Surrogate-model predictions for possibly hypothetical materials (not calculations).

Within ML-r2SCAN with HSE06's shift, Al0.74Sc0.21W0.05O1.57 glass (remark: a learned potential made the glass; this method failed a lab check) is found to have a predicted Tauc gap energy E_T of 4.86 eV.
Within ML-r2SCAN with HSE06's shift, hafnium zirconium aluminum oxynitride glass (Hf0.47Zr0.43Al0.1O1.645N0.203) (remark: a learned potential made the glass; this method failed a lab check) is found to have a predicted Tauc gap energy E_T of 4.12 eV.
amorphous Ca72Si28 oxide was studied in ML-r2SCAN with HSE06's shift (remark: a learned potential made the glass; this method failed a lab check), where its predicted Tauc gap energy E_T equals 5.43 eV.
Within ML-r2SCAN with HSE06's shift, W0.85Nb0.15Ox glass (remark: a learned potential made the glass; this method failed a lab check) is found to have a predicted Tauc gap energy E_T of 3.93 eV.
amorphous Ta25Se63Te12 was studied in ML-r2SCAN with HSE06's shift (remark: a learned potential made the glass; this method failed a lab check), where its predicted Tauc gap energy E_T equals 1.58 eV.
Zr0.57Hf0.3Sc0.13O1.94 glass was studied in ML-r2SCAN with HSE06's shift (remark: a learned potential made the glass; this method failed a lab check), where its predicted Tauc gap energy E_T equals 5.18 eV.
amorphous Zr77Bi23 oxide was studied in ML-r2SCAN with HSE06's shift (remark: a learned potential made the glass; this method failed a lab check), where its predicted Tauc gap energy E_T equals 4.10 eV.
Within ML-r2SCAN with HSE06's shift, Si0.7Al0.27Ca0.03O1.84 glass (remark: a learned potential made the glass; this method failed a lab check) is found to have a predicted Tauc gap energy E_T of 6.79 eV.